Properties predicted by machine learning for real and hypothetical materials (not simulated directly).

ML-DFT-r2SCAN predicts that LiPb<sub>6</sub> (P4/mmm, #123) has a formation energy of -0.05 eV per atom.
ML-r2SCAN+U gives ZnSc<sub>2</sub>GeO<sub>6</sub> (P2<sub>1</sub>/m, #11) a formation energy of -2.85 eV per atom.
ML-DFT-r2SCAN gives Fr<sub>3</sub>Cs<sub>3</sub>H<sub>10</sub>Pt<sub>2</sub> (P2<sub>1</sub>, #4) a formation energy of -0.40 eV per atom.
ML-r2SCAN+U+rVV10 gives K<sub>3</sub>CoCl<sub>5</sub> (Pnma, #62) a formation energy of -1.86 eV per atom.
ML-DFT (LDA) predicts that ThZrSiGe (Pmc21) has a formation energy of -0.80 eV per atom.
ML-DFT-r2SCAN predicts that GaV<sub>3</sub>O<sub>9</sub> (C2/c, #15) has a formation energy of -2.39 eV per atom.
ML-r2SCAN+rVV10 gives Y<sub>9</sub>Sc<sub>3</sub>Te<sub>4</sub> (Pmm2, #25) a formation energy of -0.77 eV per atom.
ML-DFT-r2SCAN gives Ti6Si2B (P-62m) a formation energy of -0.68 eV per atom.